Estimates, from a fitted model

# ML-estimated out-of-plane lattice constant [nm]; ML-estimated rigidity modulus [gigapascals]; ML-estimated melting point [K]
neodymium chromium phosphide (NdCrP₃) (P6₃/mmc, No. 194) 0.982 62 1555
CaRh1.588Ni0.2416Pt0.0604As2 (I4/mmm) 0.987 44.5 1410
ZrPb₂ intermetallic (I4₁/amd, No. 141) 0.922 33.0 1292
Na3Zn3AlAs4 (P63mc) 0.819 24.0 1246
MnSb₂(H₄O₃)₆ (P3, No. 143) 0.753 16.0 587
yttrium manganese aluminum germanide (YMn₆Al₄Ge₂) (P6/mmm, No. 191) 0.818 80 1484
gallium molybdenum chloride (GaMoCl₆) (R3̄, No. 148) 2.078 10.1 577